* PtGa<sub>2</sub> on a 4H-SiC(000-1) substrate: ML-DFT (r2SCAN) specific interfacial energy 1.59 J m⁻²